Learned estimates of DFT results for real and hypothetical materials (not simulated directly):

crystal  symmetry  case  functional  remark  transition level ε(-1/0) measured from the VBM [eV]
ScSr$_{4}$HO$_{5}$  P-1  interstitial O  ML-HSE  further charges may be stable  2.24
PdBa$_{2}$H$_{4}$  P2$_{1}$/m  H-site vacancy  ML-HSE  further charges may be stable  1.82
AlZn$_{2}$AuS$_{4}$  I-42m  antisite Zn on the Al sublattice  ML-HSE  further charges may be stable  0.26
GaZn$_{2}$CuSe$_{4}$  I-42m  Al substitutional on Zn  ML-r2SCAN with HSE06 band edges  further charges may be stable  2.04
ScYO$_{2}$Se  P2$_{1}$/m  Zr substitutional on Y  ML-DD-RSH-CAM  further charges may be stable  3.73
Al$_{4}$Sc$_{2}$Ba$_{6}$O$_{15}$  C2  Tl substitutional on Sc  ML-HSE  further charges may be stable  3.53
LiInRh4O8  F-43m  In vacancy  ML-r2SCAN with HSE06 band edges  further charges may be stable  1.11
Au$_{2}$O$_{7}$S$_{2}$  Pba2  interstitial Au  ML-HSE  further charges may be stable  2.46